ML estimates (not simulated directly).

1. rubidium sulfide (space group P63/mmc), sulfur vacancy defect (v_{S}): ML-HSE06 (remark: further charges may be stable) ε(-1/0) − Ev 3.4 eV
2. AlGa24In7P32 (space group P-43m), antisite phosphorus on the indium sublattice (P_{In}): ML-HSE06 (remark: further charges may be stable) ε(-1/0) − Ev 2.0 eV
3. arsenic trisulfide (space group P-1), hydrogen at an interstitial site (H_{i}): ML-r2SCAN+rVV10 with HSE06 band edges (remark: further charges may be stable) ε(-1/0) − Ev 1.5 eV
4. Ag2SnTe3 (space group Cc), substitutional rhodium impurity at the tin site (Rh_{Sn}): ML-HSE06 (remark: further charges may be stable) ε(-1/0) − Ev 0.2 eV
5. Ga3Ge3N9Sc2 (space group P-43m), scandium vacancy defect (v_{Sc}): ML-HSE06 (remark: further charges may be stable) ε(-1/0) − Ev 1.8 eV
6. GaSe (space group P-6m2), N on Se's site: ML-HSE06 (remark: further charges may be stable) ε(-1/0) − Ev 0.2 eV
7. NbSiTaTe4 (space group P21), substitutional aluminum impurity at the tellurium site (Al_{Te}): ML-r2SCAN with HSE06 band edges (remark: further charges may be stable) ε(-1/0) − Ev 0.3 eV
8. Fe2Mo3O12 (space group Pbcn), F on Mo's site: ML-HSE06 (remark: further charges may be stable) ε(-1/0) − Ev 2.3 eV
9. ordered In0.5Al0.5As (space group I-42d), substitutional titanium impurity at the aluminum site (Ti_{Al}): ML-r2SCAN+rVV10 with HSE06 band edges (remark: further charges may be stable) ε(-1/0) − Ev 1.5 eV
10. Sc3BSe6 (space group P-3), Li on Sc's site: ML-HSE06 (remark: further charges may be stable) ε(-1/0) − Ev 0.2 eV
11. Cu2HgSSe3Si (space group Cm), substitutional nitrogen impurity at the sulfur site (N_{S}): ML-DD-RSH-CAM (remark: further charges may be stable) ε(-1/0) − Ev 0.7 eV
12. Be2TeSe (space group I-42d), Li on Be's site: ML-r2SCAN with HSE06 band edges (remark: further charges may be stable) ε(-1/0) − Ev 0.4 eV
13. Ag2CdSSe3Sn (space group Cm), substitutional gadolinium impurity at the tin site (Gd_{Sn}): ML-DD-RSH-CAM (remark: further charges may be stable; 4f levels left out) ε(-1/0) − Ev 0.2 eV
14. O6SbScZn2 (space group P21/c), substitutional tellurium impurity at the antimony site (Te_{Sb}): ML-r2SCAN with HSE06 band edges (remark: further charges may be stable) ε(-1/0) − Ev 3.9 eV
15. GaAl3P4 (space group P-43m), Mg on Al's site: ML-HSE06 (remark: further charges may be stable) ε(-1/0) − Ev 0.1 eV
16. CuInS4Si (space group I-4), substitutional nitrogen impurity at the sulfur site (N_{S}): ML-HSE06 (remark: further charges may be stable) ε(-1/0) − Ev 1.2 eV
17. titanium(IV) nitride (space group I-4), nitrogen vacancy defect (v_{N}): ML-r2SCAN with HSE06 band edges (remark: further charges may be stable) ε(-1/0) − Ev 1.9 eV
18. RbYS2 (space group R-3m), Ca on Y's site: ML-HSE06 (remark: further charges may be stable) ε(-1/0) − Ev 0.4 eV
19. BaP10Si7 (space group P1), phosphorus vacancy defect (v_{P}): ML-DD-RSH-CAM (remark: further charges may be stable) ε(-1/0) − Ev 1.1 eV
20. ordered Sr0.5Ca0.5F2 (space group I41/a), interstitial fluorine (F_{i}): ML-HSE06 (remark: further charges may be stable) ε(-1/0) − Ev 1.9 eV
21. ordered Cd0.25Zn0.75Se (space group P-43m), substitutional silver impurity at the zinc site (Ag_{Zn}): ML-r2SCAN with HSE06 band edges (remark: further charges may be stable) ε(-1/0) − Ev 0.6 eV
22. F9K2PPd (space group C2/m), substitutional germanium impurity at the phosphorus site (Ge_{P}): ML-HSE06 (remark: further charges may be stable) ε(-1/0) − Ev 1.2 eV
23. K3Se4Ta (space group P-43m), substitutional tungsten impurity at the tantalum site (W_{Ta}): ML-r2SCAN+rVV10 with HSE06 band edges (remark: further charges may be stable) ε(-1/0) − Ev 2.9 eV
24. scandium vanadate (space group Cmcm), substitutional cobalt impurity at the scandium site (Co_{Sc}): ML-r2SCAN with HSE06 band edges (remark: further charges may be stable) ε(-1/0) − Ev 2.5 eV
25. Mg3N4W (space group Pmn21), substitutional niobium impurity at the tungsten site (Nb_{W}): ML-DD-RSH-CAM (remark: further charges may be stable) ε(-1/0) − Ev 1.3 eV
26. AgCuZnSiTe4 (space group I-4), Al on Si's site: ML-r2SCAN+rVV10 with HSE06 band edges (remark: further charges may be stable) ε(-1/0) − Ev 0.0 eV
27. BaZrO3 (space group Pm-3m), Nb on Zr's site: ML-DD-RSH-CAM (remark: further charges may be stable) ε(-1/0) − Ev 5.0 eV
28. GePb2S4 (space group P21), substitutional iron impurity at the germanium site (Fe_{Ge}): ML-HSE06 (remark: further charges may be stable) ε(-1/0) − Ev 0.3 eV
29. Ca3Ga2P4 (space group C2/c), substitutional manganese impurity at the gallium site (Mn_{Ga}): ML-r2SCAN with HSE06 band edges (remark: further charges may be stable) ε(-1/0) − Ev 0.3 eV
30. BaF2O7Si2Y2 (space group P-1), substitutional magnesium impurity at the yttrium site (Mg_{Y}): ML-HSE06 (remark: further charges may be stable) ε(-1/0) − Ev 0.9 eV
31. Br3Li6N (space group Ibca), substitutional iron impurity at the lithium site (Fe_{Li}): ML-HSE06 (remark: further charges may be stable) ε(-1/0) − Ev 3.6 eV
32. AgGe2Se4Y (space group Fmm2), antisite germanium on the silver sublattice (Ge_{Ag}): ML-r2SCAN with HSE06 band edges (remark: further charges may be stable) ε(-1/0) − Ev 1.0 eV